- Pb₂Ac₂O₇ (P2₁, #4): ML-r2SCAN+rVV10 bulk modulus B 122 GPa
- Y₄Ni₃Cu (Pm, #6): ML-r2SCAN bulk modulus B 79 GPa
- Ba₄NbVRu₆ (P2/m, #10): ML-r2SCAN bulk modulus B 51.0 GPa
- Cr5Ir (P4/mmm): ML-r2SCAN bulk modulus B 138 GPa
- Mn₂Co₂NO₃ (C2/m, #12): ML-r2SCAN+U bulk modulus B 161 GPa
- SiGePPt (C2/m, #12): ML-r2SCAN bulk modulus B 122 GPa
- Pr₃V₃Cu₁₆Si₈ (C2, #5): ML-r2SCAN bulk modulus B 132 GPa
- SrPbS₂ (I4̄2d, #122): ML-r2SCAN+rVV10 bulk modulus B 39.7 GPa